ZrY3B4 (space group Fmm2, orthorhombic) | ML-r2SCAN | shear modulus μ 64 GPa
YRhO3 (space group R3, rhombohedral) | ML-r2SCAN | shear modulus μ 59 GPa